Estimates for ideal, clean interfaces

rhombohedral GeTe (11-20) with an α-Ta (100) overlayer | ML-estimated r²SCAN+rVV10 (remark: this method failed a lab check: work of separation) | separation work: 3.25 J/m^2
H-phase Ti₂AlN (10-10) with a bcc Cs (110) overlayer | ML-estimated r²SCAN+rVV10 | separation work: 0.51 J/m^2